Surrogate-model predictions

estimated r2SCAN+rVV10 predicts that the tetragonal Pr2O2Te(103)/rhombohedral RbTbS2(10-14) interface has an interfacial work of separation of 1.05 J/m2.